Surrogate-model predictions (not simulated directly):

When non-crystalline Ca0.47Hf0.23Zr0.16Al0.14Ox is calculated with ML-r2SCAN (remark: a learned potential made the glass), the low-frequency dielectric constant is 15.5. When non-crystalline Si0.68Zn0.23Zr0.09Ox is calculated with ML-r2SCAN (remark: a learned potential made the glass), the low-frequency dielectric constant is 6.10.